Estimated by a model fitted to DFT

At the estimated HSE06 level, Sc occupying one Al site paired with one H atom in an interstitial position at nearest-neighbour distance in θ-Al2O3 shows a charge-neutral pair binding energy of 0.19 eV.
At the estimated HSE06 level, one Cu atom in an interstitial position paired with Nb substituting for Mg at nearest-neighbour distance in rock-salt MgO (remark: shallow levels aren't counted) shows a +5/+4 thermodynamic level (from VBM) of 1.45 eV.
At the ML-estimated HSE06 level, one Cl atom in place of a host S atom with one Ti atom in place of a host W atom as its nearest neighbour in bulk 2H-WS2 (remark: shallow levels aren't counted) shows a 0/-1 ionization level above the VBM of 0.16 eV.
According to ML-estimated HSE06, a complex of a Sb atom occupying a Zn site and a N interstitial in InGaZnO4 (P2/m) (an ordered alloy) (remark: shallow levels aren't counted) has a transition level above valence band (+3/+2) of 0.65 eV.
At the ML-estimated HSE06 level, the nearest-neighbour configuration of the Bi_Ge substitutional defect and the O interstitial in diamond-cubic Ge (Fd-3m) shows a binding energy evaluated at the valence band's top of 0.01 eV.
At the surrogate r2SCAN level, vacancy-mediated W_Si (V_Si partner) in TiSi2 (C54) shows a migration barrier of 2.01 eV.
At the ML-estimated HSE06 level, a complex of an Al atom occupying a Hf site and Na substituting for Hf in Hf0.5Zr0.5O2 in hafnia's polar orthorhombic form, with Hf and Zr in alternate (001) planes (remark: shallow levels aren't counted) shows a -1/-2 level, VBM-referenced of 1.36 eV.
At the estimated HSE06 level, Cl on C's site next to O on C's site in cubic diamond (C) (remark: shallow levels aren't counted) shows a +3/+2 ionization level above the VBM of 0.3 eV.
According to ML-estimated HSE06, the nearest-neighbour pair of a single F atom replacing O and substitutional Cd on the Si site in alpha-quartz SiO2 (remark: shallow levels aren't counted) has a position of the 0/-1 level above the VBM of 1.68 eV.
According to surrogate r2SCAN, migration of interstitial tin in Si (Fd-3m) (diamond-cubic, charge +1) has a diffusion barrier of 1.04 eV.
At the ML-estimated HSE06 level, Lu in place of one Hf atom paired with Sc replacing a Hf atom in HfO2 (Pca21) shows a pair binding energy at total charge -2 of -0.15 eV.
At the ML-estimated HSE06 level, one Se atom in place of a host O atom with the La_Ge substitutional defect as its nearest neighbour in rutile GeO2 (P42/mnm) (remark: shallow levels aren't counted) shows a +5/+3 level relative to the VBM of 0.31 eV.